compound, space group, functional, static ε_r
Zn2TaN3, #15, ML-DFT-r2SCAN, 18.2
Bi4MgTe7, P-3m1, ML-r²SCANh, 58.9
Ca2Be2GePbO8, #2, ML-DFT-r2SCAN, 12.1
Ba6SrFe4Re3O21, #1, ML-PBEsol+U, 31.7